Estimates, from a fitted model

Table. ML-estimated elastic stiffness c_44 [GPa].
Fe<sub>2</sub>InSbO<sub>6</sub> | 72
Ca<sub>3</sub>PBr<sub>3</sub> | 18.5
MoFe | 100
Re<sub>0.49</sub>Ru<sub>0.51</sub> | 194
Fe<sub>0.08</sub>Ni<sub>0.92</sub> | 129
Cd<sub>2</sub>Ge | 26.4
LiFeF<sub>4</sub> (I4<sub>1</sub>/a) | 34.3
Ho<sub>2</sub>Ti<sub>2</sub>S<sub>7</sub> (Fd-3m) | 42.6
Co<sub>3</sub>Au | 73
Al<sub>2</sub>S<sub>2</sub>Se | 25.2
F<sub>4</sub>NaRh | 27.9
Ag<sub>1.42</sub>Ni<sub>2.58</sub> | 69
Ag<sub>0.9</sub>Sn<sub>0.1</sub> | 34.8
Au<sub>3</sub>Br | 12.2
C<sub>0.85</sub>N<sub>0.15</sub> | 24.4
Ru<sub>0.7</sub>Sb<sub>0.3</sub>S<sub>1.95</sub> | 55
Fe0.59Ir0.41 | 125
YRu | 37.4
Mg<sub>0.9</sub>Ni<sub>0.1</sub>F<sub>2</sub> (P4<sub>2</sub>/mnm) | 59
YbGe | 37.2
Cs<sub>3</sub>TlCd<sub>3</sub>F<sub>10</sub> | 18.3
NdIO<sub>4</sub> | 33.7
Tb<sub>0.03</sub>Yb<sub>0.97</sub> | 19.8
CaP2 | 33.1
Co<sub>1.96</sub>Al<sub>0.99</sub>Cd<sub>0.04</sub>Sn<sub>1.01</sub> | 96
Eu<sub>3</sub>Al<sub>4</sub>Ni<sub>4</sub> | 39.5
Rb<sub>2</sub>PtGe<sub>3</sub>O<sub>9</sub> | 35.5
RuMo<sub>2</sub>Ga<sub>4</sub> (I4/mmm) | 92
Li0.67CoO1.92Hf0.08 | 66
AgDyO2 | 10.7
BaZnSi<sub>2</sub>O<sub>6</sub> | 32.6
Y0.9La0.1 | 24.0